Neural-network predictions for possibly hypothetical materials.

| Formula | Symmetry | Case | Theory | Remark | Result |
|---|---|---|---|---|---|
| triclinic Sr$_3$Te$_4$O$_{11}$ | #2 | - | ML-r2SCAN meta-GGA | - | optical permittivity ε$_{opt}$ 3.57 |
| monoclinic ordered In$_{0.75}$Al$_{0.25}$N | #8 | Mg-on-Al substitution (MgAl) | ML-r²SCAN with HSE06 band edges | further charges may be stable | (0/-) defect level above the top of the valence band 0.14 eV |
| Si–Ti–O glass (19 at.% Si, 14.3 at.% Ti and 66.7 at.% O) | - | - | ML-r²SCAN+rVV10 | a learned potential made the glass | Young's modulus 68 GPa |
| monoclinic Cs$_3$CuSnZrTe$_3$ | #14 | temperature: 300 | ML-r2SCAN meta-GGA | - | isotropic average of the lattice thermal conductivity tensor at 300 K without isotopic disorder (phonon Boltzmann equation, r2SCAN meta-GGA) 0.268 W/(m·K) |
| amorphous Al52K48 oxynitride with 42% N | - | - | ML-r²SCAN with HSE06's shift | a learned potential made the glass; this method failed a lab check | predicted Tauc band gap 3.13 eV |
| orthorhombic Mn$_2$Ni$_5$Au | #55 | - | ML-r2SCAN meta-GGA | - | predicted bandgap energy 0.00 eV |
| CuCrHfS4 | Pmmn | neutral S vacancy, S-rich | ML-r²SCAN+rVV10 | - | formation energy 3.24 eV |
| amorphous S34Si32Hf20Sc14 oxide | - | - | ML-r²SCAN+rVV10 | a learned potential made the glass | Young's modulus 65 GPa |
| tetragonal Cs$_2$PbRu | #112 | temperature: 300 | ML-r2SCAN meta-GGA | - | isotropic average of the lattice thermal conductivity tensor at 300 K without isotopic disorder (phonon Boltzmann equation, r2SCAN meta-GGA) 0.40 W/(m·K) |
| trigonal Y$_{10}$Si$_7$ | #162 | - | ML-r2SCAN meta-GGA | - | B$_0$ 70 GPa |
| Si–Ca–O–N glass (30.5 at.% Si, 10.7 at.% Ca, 32.9 at.% O and 25.9 at.% N) | - | - | ML-r²SCAN+rVV10 | a learned potential made the glass | Young's modulus 118 GPa |
| HfSiO$_4$ (101) [I4$_1$/amd] on top of SiO$_2$ (10$\bar{1}$0) [P3$_2$21] | - | - | ML-r²SCAN+rVV10 | this method failed a lab check | interface separation energy 2.76 J/m2 |
| orthorhombic CsCuHfS$_3$ | #62 | (2 0 1) facet | ML-r2SCAN meta-GGA | - | ionization potential 3.62 eV |
| GdZr6NbO16 | P1 | (011) surface, from the bulk band edges | ML-r2SCAN meta-GGA | - | ionization potential 6.77 eV |
| orthorhombic NiPd$_3$As$_2$ | #72 | - | ML-r2SCAN meta-GGA | - | ω$_p$ 3.88 eV |
| tetragonal K$_2$Li$_2$TiS$_4$ | #132 | Li on the K site (LiK) | ML-DD-RSH-CAM | further charges may be stable | (0/-) defect level above the top of the valence band 4.06 eV |
| amorphous HfO$_2$ with a largely disordered Ni$_3$Sr overlayer | - | - | ML-r2SCAN meta-GGA | a learned potential made the glass; this method failed a lab check | metal gate effective work function 3.55 eV |
| rhombohedral CsInO$_2$ | #166 | (01$\bar{1}$5) facet | ML-r2SCAN meta-GGA | - | ionization potential 3.48 eV |
| ZnZr2WO8 | P-1 | - | ML-HSE06 hybrid DFT | - | optical permittivity ε$_{opt}$ 4.62 |
| orthorhombic Li$_6$Mn$_7$Sb$_2$O$_{18}$ | #44 | - | ML-r²SCAN+U | - | electron band mass 2.07 m_0 |
| cubic FePt$_3$ | #221 | (2 2 1) facet | ML-DFT (PBEsol) | - | WF 5.15 eV |
| BaAg$_5$ (10$\bar{1}$0) [P6/mmm]/SiO$_2$ (10$\bar{1}$0) [P3$_2$21] interface | - | - | ML-r²SCAN+rVV10 with HSE06 band edges | this method failed a lab check | n-type barrier height 3.29 eV |
| CsAsSe2 | Pbca | Ru on As's site | ML-HSE06 hybrid DFT | further charges may be stable | (+/0) defect level above the top of the valence band 0.27 eV |
| monoclinic gadolinium tantalate | #15 | interchange of one Gd atom and one Ta atom, charge: 0 | ML-r2SCAN meta-GGA | - | ΔE for site exchange of a nearby atom pair 2.79 eV |
| rhombohedral In$_2$(CN$_2$)$_3$ | #167 | Cd-on-In substitution (CdIn) | an ML model of the study of a defect (r²SCAN, against HSE06's band edges, with one trapped carrier's self-interaction removed) | further charges may be stable | energy of formation of the defect with the Fermi energy at the gap centre, in the growth limit that favours it 0.96 eV |
| orthorhombic La$_3$Pd$_4$ | #63 | - | ML-r2SCAN meta-GGA | - | ω$_p$ 2.65 eV |
| orthorhombic Zn$_6$Si$_5$ | #72 | interchange of one Si atom and one Zn atom, charge: 0 | ML-r2SCAN meta-GGA | - | ΔE for site exchange of a nearby atom pair 0.61 eV |
| Sc3Au2Ir | P4/mmm | - | ML-r2SCAN meta-GGA | - | enthalpy of formation -0.94 eV/atom |
| SrGaSiS glass (atomic ratio Sr:Ga:Si:S = 17:6:3:74) | - | - | ML-HSE06 hybrid DFT | a learned potential made the glass | predicted E$_g$ excluding tail states 2.79 eV |
| P-doped Cu at 750 K | - | - | ML-r2SCAN meta-GGA | - | Gibbs free energy of grain boundary segregation -0.84 eV |
| orthorhombic Ca$_2$YTc$_3$Pb$_6$ | #47 | (1 1 2) facet | ML-r2SCAN meta-GGA | - | WF 3.77 eV |
| Y4MgZn2Cu6Ru2 | I4mm | - | ML-r2SCAN meta-GGA | - | shear modulus 37.2 GPa |